Machine-learning estimates, not calculations

Formula & Method & Remark & Work of separation [J/m²] \\
\hline
Pbcn Mo2C(010) on Pm-3n Nb3Sn(110) & ML-r²SCAN+rVV10 & - & 5.26 \\
P-3m1 PdTe2(0001) on Pm-3n Nb3Au(100) & ML-r²SCAN+rVV10 & - & 2.77 \\
I41md TaAs(101) on R-3m CuInO2(01-12) & ML-r²SCAN+rVV10 & this method failed a lab check: work of separation & 2.26 \\
I-42d CuAlS2(110)/Pn-3m Cu2O(110) & ML-r²SCAN+rVV10 & - & 1.41 \\